A fitted model's guesses for known or invented materials (not simulated directly)

formula & symmetry & system & theory & result \\
\hline
orthorhombic Ca6CuAg12Pt & Imm2, #44 & - & ML-r²SCAN & interband contribution to ε2 at 5 eV 3.9 \\
NbMn & Pm-3m & - & ML-r²SCAN & F_vib(298 K) 1 meV atom⁻¹ \\
ZnAl2Te4 & I-4 & - & ML-r2SCAN+rVV10 and r2SCAN & electron polaron effective mass 0.40 m_0 \\
KRb16Na7Sb4As4 & P1 & - & ML-r2SCAN+rVV10 shifted to the HSE06 gap & static index of refraction (electronic only) 2.5 \\
monoclinic Zr12ScMn3Rh4Pb & C2/m, #12 & - & ML-r²SCAN & elastic stiffness constant C33 160 GPa \\
orthorhombic RuP2 (101)/cubic SrTiO3 (100) interface & - & - & ML-r2SCAN+rVV10 with HSE06 band edges & barrier height for electrons going from SrTiO3 to RuP2 0.1 eV \\
cubic Fr2KInCl6 & Fm-3m, #225 & - & ML-r2SCAN+SOC & energy separation of the spin-split conduction bands 0 meV \\
HfTi4Mo & Pnma & - & ML-r²SCAN & elastic stiffness constant C11 191 GPa \\
tetragonal CdCuPd2O6 & P42/mnm, #136 & at a temperature of 300 K & ML-r2SCAN+U & c-axis phonon thermal conductivity kph 13 W/(m·K) \\
monoclinic Ca8CuZn2 & C2/m, #12 & - & ML-r²SCAN & reflectivity at 450 nm 58 % \\
monoclinic CoFeTe4 & P21/c, #14 & - & ML-r²SCAN & absolute value of the spin polarization at EF 87 % \\
monoclinic RbLi2Ga2(BO3)3 & P2/c, #13 & - & ML-r²SCAN & θD (from mean phonon frequency) 988 K \\
Tl8Ta6O19 & I4/m & at 300 K & ML-r²SCAN & lattice component of thermal diffusivity 0.39 mm²/s \\
trigonal CaW2O6 & P-31m, #162 & - & ML-r2SCAN shifted to the HSE06 gap & static index of refraction (electronic only) 2.3 \\
BiScUO6 & P-31c & neutral Bi vacancy, Bi-rich & ML-r²SCAN & change in net magnetisation 1.0 Bohr magnetons \\
rhombohedral Sc4O3 & R-3m, #166 & - & ML-rev-vdW-DF2 & magnetic moment 0.00 μB per atom \\